{"compound": "monoclinic Th4MnAs3", "space_group": "No. 13", "method": "ML-DFT-r2SCAN", "phonon-limited resistivity at 300 K [μΩ cm]": 79}
{"compound": "orthorhombic KSiTe2", "space_group": "No. 62", "method": "ML-r²SCAN+rVV10", "mean lattice thermal conductivity with one isotope of each element at 300 K by the Boltzmann equation in r2SCAN [W/(m K)]": 0.5}
{"compound": "hexagonal Sm2PdMg3(11-22) slab", "space_group": "No. 187", "method": "ML-DFT-r2SCAN", "surface energy [J/m²]": 1.0}
{"compound": "Lu4HfSn2O12", "space_group": "C2/m", "system": "temperature: 300", "method": "ML-DFT-r2SCAN", "mean lattice thermal conductivity with one isotope of each element at 300 K by the Boltzmann equation in r2SCAN [W/(m K)]": 11}